A fitted model's guesses for known or invented materials.

With ML-r²SCAN+rVV10, we obtain for Sr4P2Te [#122] (at 300 K) a median heat-carrier lifetime of 7 ps. Calculations on La2Hf2O7 [Fd-3m] (at 300 K) with ML-DFT-r2SCAN yield a median heat-carrier lifetime of 9 ps. With ML-r²SCAN+U, we obtain for MnGeSnO6 [#102] (at 300 K) a median heat-carrier lifetime of 18 ps. With ML-DFT-r2SCAN, we obtain for La6IrO12 [R-3] (at 300 K) a median heat-carrier lifetime of 16 ps. Calculations on InLiSm2S5 [#62] (at 300 K) with ML-DFT-r2SCAN yield a median heat-carrier lifetime of 9 ps. With ML-DFT-r2SCAN, we obtain for PtCdMg3O6 [#167] (at 300 K) a median heat-carrier lifetime of 10 ps. Calculations on CaLaO5P [#2] (at 300 K) with ML-DFT-r2SCAN yield a median heat-carrier lifetime of 4.0 ps. With ML-r²SCAN+rVV10, we obtain for ordered CSe0.5Te0.5 [#26] (at 300 K) a median heat-carrier lifetime of 10 ps. Calculations on HfBa4As4 [#137] (at 300 K) with ML-r²SCAN+rVV10 yield a median heat-carrier lifetime of 17 ps. Calculations on Al5AuS8 [#216] (at 300 K) with ML-DFT-r2SCAN yield a median heat-carrier lifetime of 2.1 ps. With ML-DFT-r2SCAN, we obtain for Mg4Cu6C3S13 [I-42m] (at 300 K) a median heat-carrier lifetime of 15 ps. With ML-DFT-r2SCAN, we obtain for NbGaO4 [#12] (at 300 K) a median heat-carrier lifetime of 11 ps.